{"compound": "tetragonal LaCr2Si2", "space_group": "I4/mmm", "method": "ML-DFT (r2SCAN)", "cohesive energy [eV/atom]": 4.56}
{"compound": "tetragonal Pr5MgSi2", "space_group": "I4/mcm", "method": "ML-DFT (r2SCAN)", "cohesive energy [eV/atom]": 4.34}
{"compound": "CoAuSn2", "space_group": "P-3m1", "method": "ML-DFT (r2SCAN)", "cohesive energy [eV/atom]": 3.69}
{"compound": "monoclinic Ta4CAl", "space_group": "C2/c", "method": "ML-DFT (r2SCAN)", "cohesive energy [eV/atom]": 7.50}
{"compound": "orthorhombic Cs2MgAs2O7", "space_group": "Pnma", "method": "ML-DFT (r2SCAN)", "cohesive energy [eV/atom]": 4.30}
{"compound": "orthorhombic Ba2NiPdSb4", "space_group": "Amm2", "method": "ML-DFT (r2SCAN)", "cohesive energy [eV/atom]": 3.74}
{"compound": "trigonal Hf13Mo3Pd16", "space_group": "P3m1", "method": "ML-DFT (r2SCAN)", "cohesive energy [eV/atom]": 5.82}
{"compound": "tetragonal Rb3Pb2F7", "space_group": "I4/mmm", "method": "ML-DFT (r2SCAN)", "cohesive energy [eV/atom]": 3.84}
{"compound": "trigonal PtTiCu", "space_group": "P321", "method": "ML-DFT (r2SCAN)", "cohesive energy [eV/atom]": 5.47}
{"compound": "trigonal Sn16CN", "space_group": "P-3", "method": "ML-DFT (r2SCAN)", "cohesive energy [eV/atom]": 3.44}
{"compound": "tetragonal LaYTe3", "space_group": "P4mm", "method": "ML-DFT (r2SCAN)", "cohesive energy [eV/atom]": 4.63}
{"compound": "Tb2Fe2GaGe2Si", "space_group": "P1", "method": "ML-DFT (r2SCAN)", "cohesive energy [eV/atom]": 4.70}